These calculated values have been blurred a little, so none is exact

Q: What does approximate HSE06 give for the Zr_Hf-H_i complex in HfO2 [Pca21]?
A: The complex binding energy, Zr_Hf(0) + H_i(+1) → Zr_Hf–H_i(+1) is -0.07 eV.

Q: What does approximate HSE06 give for the N_C substitutional defect as a nearest neighbour of the P_C substitutional defect in 4H-SiC?
A: The stabilization energy of the pair in N_C(+1) + P_C(+1) → N_C–P_C(+2) is -0.89 eV.

Task: estimate the approximate HSE06 result for a complex of a single Hf vacancy and Si on the Hf sublattice at nearest-neighbour separation in HfZrO4 [Pc] (an ordered alloy) (remark: Si_Hf–v_Hf(-4) may not be converged; v_Hf can rearrange into a lower defect).
Answer: binding energy for E_F pinned at mid-gap 0.9 eV

Q: What does approximate HSE06 give for a complex of Mg substituting for Ti and Mg on the Ti sublattice at nearest-neighbour separation in tetragonal SrTiO3 (remark: sensitive to the host's soft mode; the perfect host can distort, which the reference lacks; the host may rearrange around Mg_Ti–Mg_Ti(0); the host may rearrange around Mg_Ti(0))?
A: The neutral binding energy is -0.09 eV.

Task: estimate the approximate HSE06 result for a vacant W site paired with a H interstitial in 2H-WSe2 [P63/mmc].
Answer: energy lowering upon pairing, v_W(0) + H_i(+1) → v_W–H_i(+1) 0.95 eV

Task: estimate the approximate HSE06 result for substitutional Be on the Ga sublattice paired with a Ti_Ga substitution in beta-Ga2O3 [C2/m].
Answer: Fermi-level-dependent binding energy at mid-gap 0.95 eV

Task: estimate the approximate HSE06 result for the Ge-on-Al substitution adjacent to the Hf-on-Al substitution in α-Al2O3.
Answer: charge-conserving binding energy for Ge_Al(-1) + Hf_Al(0) → Ge_Al–Hf_Al(-1) 1.57 eV

Task: estimate the approximate HSE06 result for Mg on Si's site next to a vacancy of O in α-quartz SiO2.
Answer: binding energy (positive if they attract) (Mg_Si(-1) + v_O(+2) → Mg_Si–v_O(+1)) 4.14 eV

Task: estimate the approximate HSE06 result for the Al-on-Y substitution as a nearest neighbour of one Ca atom in place of a host Y atom in C-type Y2O3.
Answer: neutral complex dissociation energy 0.51 eV

Q: What does approximate HSE06 give for the Si_Hf substitutional defect next to the B-on-Si substitution in HfSiO4 [I41/amd]?
A: The equilibrium binding energy at mid-gap is 1.03 eV.

Task: estimate the approximate HSE06 result for substitutional Cd on the In site immediately neighbouring the P-on-In substitution in zinc-blende InP [F-43m].
Answer: fixed-charge binding energy (q = 0) 0.25 eV

Task: estimate the approximate HSE06 result for Si on As's site next to Zn on Ga's site in zinc-blende GaAs.
Answer: binding energy (positive if they attract) (Si_As(-1) + Zn_Ga(-1) + 2 h⁺ → Si_As–Zn_Ga(0)) 0.3 eV

Q: What does approximate HSE06 give for the Zn_Cu substitutional defect next to Mg at a site normally held by Cu in cuprite Cu2O (remark: the host may rearrange around Mg_Cu–Zn_Cu(0); the host may rearrange around Mg_Cu(-1))?
A: The binding energy (Fermi level at the conduction band's bottom) is 1.26 eV.

Q: What does approximate HSE06 give for an extra H atom between lattice sites and substitutional Nb on the W site on neighbouring sites in 2H-WS2 [P63/mmc]?
A: The pair binding energy at total charge 0 is 0.88 eV.

Q: What does approximate HSE06 give for the O_F-V_Ca pair in fluorite CaF2 (remark: O_F–v_Ca(+1) can rearrange into a lower defect; the host may rearrange around O_F–v_Ca(+1); O_F–v_Ca can rearrange into a lower defect; the host may rearrange around O_F(+1); the host may rearrange around v_Ca(0))?
A: The binding energy (positive if they attract) (O_F(+1) + v_Ca(0) → O_F–v_Ca(+1)) is 2.77 eV.

Task: estimate the approximate HSE06 result for the first-neighbour pair formed by the Al vacancy and the Ga-on-Al substitution in wurtzite AlN (remark: Ga_Al–v_Al can rearrange into a lower defect; v_Al can rearrange into a lower defect).
Answer: neutral binding energy 0.01 eV

Task: estimate the approximate HSE06 result for a complex of Sc on the Zr sublattice and one H atom in an interstitial position at nearest-neighbour separation in monoclinic ZrO2.
Answer: complex binding energy, Sc_Zr(-1) + H_i(+1) → Sc_Zr–H_i(0) 0.61 eV

Task: estimate the approximate HSE06 result for a F_i interstitial beside platinum substituting for silicon in silicon.
Answer: charge-neutral pair binding energy 1.13 eV

Task: estimate the approximate HSE06 result for the H interstitial as a nearest neighbour of the V_Ge defect in diamond-cubic Ge.
Answer: charge-neutral pair binding energy 1.87 eV

Q: What does approximate HSE06 give for substitutional Si on the B site adjacent to a vacancy left by a missing N atom in bulk hexagonal BN (remark: Si_B–v_N(0) has rearranged away from the named sites)?
A: The binding energy for Si_B(0) + v_N(0) → Si_B–v_N(0) is 4.22 eV.

Task: estimate the approximate HSE06 result for Ca occupying one La site in the first coordination shell of an empty La lattice site in rhombohedral LaAlO3 (remark: Ca_La–v_La(-4) may not be converged).
Answer: binding energy for E_F pinned at the conduction band's bottom -0.43 eV

Q: What does approximate HSE06 give for Al on Zn's site next to Al on Zn's site in zinc-blende ZnS?
A: The binding energy (positive if they attract) (Al_Zn(+1) + Al_Zn(+1) + 2 e⁻ → Al_Zn–Al_Zn(0)) is 0 eV.

Task: estimate the approximate HSE06 result for substitutional Al on the Zn sublattice paired with N in place of one Se atom in cubic ZnSe.
Answer: equilibrium binding energy at the valence band's top 0.87 eV

Q: What does approximate HSE06 give for O on P's site next to O on P's site in zinc-blende GaP?
A: The binding energy of the +2 complex is -0.24 eV.

Task: estimate the approximate HSE06 result for the F_S substitutional defect directly beside F at a site normally held by S in 2H-MoS2.
Answer: binding energy (positive if they attract) (Fermi level at the conduction band's bottom) 0.09 eV

Q: What does approximate HSE06 give for the C_Si-V_Ge pair in zinc-blende SiGe [F-43m] (an ordered alloy) (remark: C_Si–v_Ge(-2) can rearrange into a lower defect; C_Si(0) can rearrange into a lower defect; v_Ge(-2) can rearrange into a lower defect)?
A: The binding energy of the complex formed via C_Si(0) + v_Ge(-2) → C_Si–v_Ge(-2) is 0.38 eV.

Task: estimate the approximate HSE06 result for the O interstitial and O substituting for N side by side in beta-Si3N4 [P63/m].
Answer: binding energy at E_F = the valence band's top -0.25 eV

Q: What does approximate HSE06 give for Sn substituting for Ga next to a missing Ga atom in wurtzite GaN?
A: The binding energy of the neutral pair is 2.45 eV.

Task: estimate the approximate HSE06 result for the first-neighbour pair formed by substitutional N on the O site and N on the O sublattice in hexagonal La2O3 [P-3m1] (remark: a level of N_O–N_O may be missing).
Answer: neutral-state association energy 1.54 eV

Task: estimate the approximate HSE06 result for the Ge_In-Ti_In pair in bixbyite In2O3 [Ia-3].
Answer: binding energy (positive if they attract) (Ge_In(+1) + Ti_In(+1) → Ge_In–Ti_In(+2)) -0.23 eV